Estimated by a model fitted to DFT

rutile SnO₂, diffusion of interstitial tellurium, net charge +6 by ML-predicted r²SCAN → migration barrier 1.96 eV
C54 TiSi₂, V(Ti)-mediated Be(Ti) diffusion by ML-estimated r²SCAN → migration barrier 3.28 eV
rhombohedral LiTaO₃, diffusion of interstitial gold, singly positive by ML-r²SCAN → migration barrier 1.31 eV
AlAs [F-43m], Ni migration by the interstitial mechanism, zinc-blende, charge +1 by ML-predicted r²SCAN → migration barrier 0.35 eV
zircon-type ZrSiO₄, diffusion of interstitial nitrogen, singly negative by ML-estimated HSE06 → migration barrier 1.35 eV
GaP [F-43m], Ta migration by the interstitial mechanism, zinc-blende, charge +2 by ML-HSE06 → migration barrier 1.75 eV
monoclinic HfO₂, diffusion of interstitial carbon, net charge 0 by ML-predicted r²SCAN → migration barrier 2.09 eV
Y2O3 [Ia-3], P migration by the vacancy mechanism, bixbyite, on O's site, paired with a vacancy of O, charge +1 by estimated r²SCAN → migration barrier 2.17 eV
Ir, V(Ir)-mediated K(Ir) diffusion by ML-predicted r²SCAN → migration barrier 2.74 eV
rocksalt TaC, V(Ta)-mediated Na(Ta) diffusion by surrogate r²SCAN → migration barrier 4.46 eV
In1 P1, diffusion of interstitial potassium, singly positive by surrogate r²SCAN → migration barrier 1.17 eV
corundum Al₂O₃, diffusion of interstitial carbon, doubly positive by ML-HSE06 → migration barrier 2.88 eV
4H-SiC, V(Si)-mediated Fe(Si) diffusion, doubly negative by estimated r²SCAN → migration barrier 3.5 eV
diamond-cubic C, diffusion of interstitial silver, singly negative by ML-r²SCAN → migration barrier 5.06 eV
β-Ga₂O₃, V(Ga)-mediated Na(Ga) diffusion, net charge -5 by surrogate r²SCAN → migration barrier 1.93 eV
fluorite-type CaF₂, diffusion of interstitial palladium, net charge 0 by ML-r²SCAN → migration barrier 0.8 eV